Estimates, from a fitted model

# ML-estimated fundamental band gap [eV]; ML-estimated melting point [kelvin]; ML-estimated thermal conductivity k [W/(cm K)]
ordered Bi2Te0.75S2.25, 0.42, 989, 0.0078
CsPbI2.58Br0.42, 1.90, 778, 0.00235
Mo0.96W0.04S2, 1.89, 1555, 0.79
CsHgS3Y, 3.17, 1305, 0.0080
ClS8Si2Tb3, 2.93, 1482, 0.0111
CuEu2S3 (Pnma), 1.65, 1557, 0.0157
K0.27Cs0.73YbZnS3, 2.63, 1483, 0.0132
BeGeHgSe4, 1.88, 1091, 0.0120
WRh1.4Ti0.6O6, 1.29, 1711, 0.0468
Cs2Pb0.99Ga0.01I5.99, 1.57, 760, 0.00328
BrTeY, 2.19, 1459, 0.0217
K0.7Na0.3Sn3P3, 1.48, 872, 0.0146
AlGeLiS4, 3.51, 1138, 0.0295
Cu1.94Ag0.06GeS3, 1.59, 1049, 0.0139
Cs6Te4Zn, 2.74, 991, 0.0054
BiOF0.4Cl0.6, 3.38, 1005, 0.0102
Cs4FeI8Li2, 2.81, 725, 0.0052
O6SnTi2 (C2/c), 3.24, 1927, 0.081
CuGa3GeS7, 2.43, 1284, 0.0195
BiRbRu3Se8, 0.35, 1209, 0.0116
PrSm4Zr4VO18, 3.38, 2123, 0.0144
GaRbTe2, 1.70, 1012, 0.0116
Gd2S7Sn2, 1.56, 1392, 0.0099
Cd2As4SiGe (I-4), 1.07, 1044, 0.0353
Sc0.08In1.92O3, 3.56, 2079, 0.081
AsBiSe3, 0.85, 830, 0.0062
F1.9Cl0.1, 5.12, 122, 0.0156
AsB3H14Na3V, 3.43, 666, 0.0168
Br23Cu4Y16, 1.15, 1203, 0.0090
Cl4La20O63V12, 3.26, 1850, 0.0228
Cl4Hg3O2Pd, 2.05, 725, 0.0081
Cd2Se4Sn, 1.51, 1098, 0.0141